Output of a DFT surrogate for known or invented materials (not simulated directly)

the interface between crystalline Nb3ScN4 and a-ZrO2 was studied in ML-r²SCAN (remark: a learned potential made the glass), where its work of adhesion Wad for rigid separation equals 2.13 J/m².

Within ML-r²SCAN, the interface between Ta5B6 and diamond(001) is found to have an interface energy of 4.44 J/m².

A dilute Ti solute in Cu (copper) (No. 225) was studied in ML-r²SCAN, where its impurity solution energy relative to its pure element equals 0.26 eV.

The (112) surface of Na4CuMgGe2 (P-4m2) was studied in ML-r2SCAN+rVV10, where its surface energy γ equals 0.50 J/m².